ML estimates for real and hypothetical materials (not first-principles results).

We ran ML-r2SCAN+rVV10 on monoclinic CrK$_{3}$Sc$_{2}$Se$_{6}$ [C2/m, monoclinic] and found that its effective mass of electrons is 2.43 mₑ. We ran ML-r2SCAN+rVV10 on a P2$_{1}$/m MoTe$_{2}$(001)/Fm-3m Ag(110) stack (remark: this method failed a lab check) and found that its work of separation is 0.96 J/m².